V-Mo-In compound V<sub>3</sub>Mo<sub>2</sub>In<sub>2</sub> in No. 12 by ML-r2SCAN → relative change in magnetic moment per unit volumetric strain, (dM/M)/(dV/V) 4.8
Y<sub>2</sub>CoGe<sub>2</sub> (yttrium cobalt germanide) in No. 12 by ML-r2SCAN → relative change in magnetic moment per unit volumetric strain, (dM/M)/(dV/V) 1.5
FeSn<sub>2</sub>Ge (iron tin germanide) in No. 63 by ML-r2SCAN → relative change in magnetic moment per unit volumetric strain, (dM/M)/(dV/V) 1.5
Gd-In-Au compound Gd<sub>8</sub>In<sub>7</sub>Au<sub>7</sub> in No. 189 by ML-r2SCAN → relative change in magnetic moment per unit volumetric strain, (dM/M)/(dV/V) 0.0
La<sub>8</sub>Si<sub>8</sub>NiRu<sub>3</sub> in No. 111 by ML-r2SCAN → relative change in magnetic moment per unit volumetric strain, (dM/M)/(dV/V) 2.0
BeFe<sub>2</sub>HgO (beryllium iron mercury oxide) in No. 1 by ML-r2SCAN → relative change in magnetic moment per unit volumetric strain, (dM/M)/(dV/V) 0.4
Sm<sub>2</sub>Co<sub>9</sub>O<sub>13</sub> (samarium cobalt oxide) in No. 2 by ML-r2SCAN+U (remark: 4f moments left out) → relative change in magnetic moment per unit volumetric strain, (dM/M)/(dV/V) 0.2
Au-Ru-Rh compound Au<sub>3</sub>RuRh<sub>4</sub> in No. 47 by ML-r2SCAN → relative change in magnetic moment per unit volumetric strain, (dM/M)/(dV/V) 5.8
Mn-Pd-Al compound MnPdAl in No. 62 by ML-r2SCAN → relative change in magnetic moment per unit volumetric strain, (dM/M)/(dV/V) 0.4
HfZrTiIr in C2221 by ML-r2SCAN → relative change in magnetic moment per unit volumetric strain, (dM/M)/(dV/V) 2.9
NaGdP<sub>2</sub>S<sub>6</sub> in No. 2 by ML-r2SCAN → relative change in magnetic moment per unit volumetric strain, (dM/M)/(dV/V) 0.0
V<sub>5</sub>RhSb<sub>2</sub> (vanadium rhodium antimonide) in No. 140 by ML-r2SCAN → relative change in magnetic moment per unit volumetric strain, (dM/M)/(dV/V) 5.3